Surrogate-model predictions.

## MgO6Ta2 [#7], (010)-oriented surface
ML-r2SCAN results
ionization potential (IP): 7.49 eV

## Nd2O10Tb4 [#15], (110)-oriented surface
ML-r2SCAN+U results
remark: 4f levels left out
ionization potential (IP): 5.42 eV

## Li2HfTe3 [C2/m], (131) surface
ML-r2SCAN+rVV10 results
ionization potential (IP): 5.14 eV

## FeN2Sr2 [#2], (1-20)-oriented surface
ML-r2SCAN results
ionization potential (IP): 2.41 eV

## Sr4NiO4(OH)2 [R-3m], (11-20) surface
ML-r2SCAN+U+rVV10 results
ionization potential (IP): 3.20 eV

## CdSSe2Si [#20], (110)-oriented surface
ML-r2SCAN results
ionization potential (IP): 6.20 eV

## Ag6Se2S [C2/c], (24-1) surface
ML-r2SCAN results
ionization potential (IP): 5.58 eV

## GeN4Si2 [#176], (11-21)-oriented surface
ML-r2SCAN+rVV10 results
ionization potential (IP): 5.61 eV

## GaO3Ru [#15], (010)-oriented surface
ML-r2SCAN+U results
ionization potential (IP): 5.33 eV

## O3Te [#11], (010)-oriented surface
ML-r2SCAN results
ionization potential (IP): 9.12 eV

## GaI3InTl [#11], (013)-oriented surface
ML-r2SCAN+rVV10 results
ionization potential (IP): 5.09 eV

## Ga2MgN4Sn [#121], (102)-oriented surface
ML-r2SCAN results
ionization potential (IP): 5.22 eV

## AgIn3P2Se2 [#115], (001)-oriented surface
ML-r2SCAN results
ionization potential (IP): 5.78 eV

## AlLiP4Sn2 [#82], (100)-oriented surface
ML-r2SCAN results
ionization potential (IP): 5.23 eV

## O4PPr [#141], (100)-oriented surface
ML-r2SCAN results
remark: 4f levels left out
ionization potential (IP): 7.28 eV

## CuZnTeCl [R3m], (11-20) surface
ML-r2SCAN+rVV10 results
ionization potential (IP): 5.08 eV

## As2GeS4 [#166], (10-11)-oriented surface
ML-r2SCAN+D4 results
ionization potential (IP): 5.46 eV

## CaCr2O4 spinel, (311)-oriented surface
ML-r2SCAN results
ionization potential (IP): 3.68 eV

## N3O2TaTi2 [#63], (131)-oriented surface
ML-r2SCAN results
ionization potential (IP): 5.98 eV

## V3SbO10 [Pc], (010) surface
ML-r2SCAN+rVV10 results
ionization potential (IP): 8.30 eV

## Na4O8Pd3 [#166], (0001)-oriented surface
ML-r2SCAN results
ionization potential (IP): 2.18 eV

## Ca2O4Ti [#14], (10-1)-oriented surface
ML-r2SCAN results
ionization potential (IP): 6.03 eV

## Bi2CaO4 [#12], (100)-oriented surface
ML-r2SCAN results
ionization potential (IP): 4.76 eV

## AsIn3Se3 [#8], (010)-oriented surface
ML-r2SCAN+rVV10 results
ionization potential (IP): 5.63 eV